Crystal & Method & Remark & Predicted optical band gap E$_{g}$ from the Tauc plot [eV] \\
\hline
95.3SiO$_{2}$–3.7B$_{2}$O$_{3}$–1Al$_{2}$O$_{3}$ glass (mol%) & ML-r2SCAN with HSE06's shift & a learned potential made the glass; this method failed a lab check & 8.1 \\
35.1Ta$_{2}$O$_{5}$–64.9HfO$_{2}$ glass (mol%) & ML-r2SCAN with HSE06's shift & a learned potential made the glass; this method failed a lab check & 4.8 \\